Machine-learning estimates, not calculations

HfO2 in Pca21, O_i interstitial beside a K interstitial
functional: surrogate HSE06
remark: shallow levels aren't counted
(+1/-1) level measured from the valence band maximum: 2.07 eV